a-Te0.56Nb0.34Ti0.1O2.17 by ML-r2SCAN (remark: a learned potential made the glass) → ε(0) 26
a-Si–B–C–N (62 at.% Si, 5 at.% B, 7 at.% C and 26 at.% N, density 2.535 g/cm³) by ML-r2SCAN (remark: a learned potential made the glass) → ε(0) 15
amorphous Sn56Zn27Zr17 oxide by ML-r2SCAN (remark: a learned potential made the glass) → ε(0) 16
a-Zr0.48Ga0.34B0.18O1.74 by ML-r2SCAN (remark: a learned potential made the glass) → ε(0) 16
amorphous Hf84Fe16 oxynitride with 50% N by ML-r2SCAN (remark: a learned potential made the glass) → ε(0) 24
amorphous Zr67Lu33 oxynitride with 46% N by ML-r2SCAN (remark: a learned potential made the glass) → ε(0) 25
amorphous Ge31Ga62Te7 by ML-r2SCAN (remark: a learned potential made the glass) → ε(0) 22
amorphous Ti37Hf35Si28 oxide by ML-r2SCAN (remark: a learned potential made the glass) → ε(0) 14
amorphous Ti66Sn17Al17 oxide by ML-r2SCAN (remark: a learned potential made the glass) → ε(0) 22
a-Ge0.08Sb0.33Te0.18Se0.41 by ML-r2SCAN (remark: a learned potential made the glass) → ε(0) 28
a-Si0.8Y0.16Sr0.04O1.88 by ML-r2SCAN (remark: a learned potential made the glass) → ε(0) 6.0
a-Si0.71Ta0.15Ca0.08B0.06O1.965 by ML-r2SCAN (remark: a learned potential made the glass) → ε(0) 5.7
amorphous Ir oxynitride with 8% N by ML-r2SCAN (remark: a learned potential made the glass) → ε(0) 15
a-W0.74Sc0.26O2.61 by ML-r2SCAN (remark: a learned potential made the glass) → ε(0) 11
a-Sn0.62In0.27Ge0.11O1.865 by ML-r2SCAN (remark: a learned potential made the glass) → ε(0) 15
a-W0.48Nb0.37Al0.09Zn0.06O2.56 by ML-r2SCAN (remark: a learned potential made the glass) → ε(0) 12
amorphous Pt70Bi14Zr8La8 oxide by ML-r2SCAN (remark: a learned potential made the glass) → ε(0) 17
amorphous Si83B9Sr8 oxynitride with 23% N by ML-r2SCAN (remark: a learned potential made the glass) → ε(0) 5.6
a-Ti0.46Si0.41Zr0.13O2 by ML-r2SCAN (remark: a learned potential made the glass) → ε(0) 12
amorphous phosphorus aluminum oxynitride (Al/(P+Al) = 0.46, N/(N+O) = 0.65) by ML-r2SCAN (remark: a learned potential made the glass) → ε(0) 8
a-Ti0.47Nb0.28Ba0.25O1.89 by ML-r2SCAN (remark: a learned potential made the glass) → ε(0) 21
a-Pb0.5Ca0.5O by ML-r2SCAN (remark: a learned potential made the glass) → ε(0) 16
a-Ge0.39Sb0.38Te0.13Se0.1 by ML-r2SCAN (remark: a learned potential made the glass) → ε(0) 34
amorphous Lu46Nb39Si15 oxide by ML-r2SCAN (remark: a learned potential made the glass) → ε(0) 15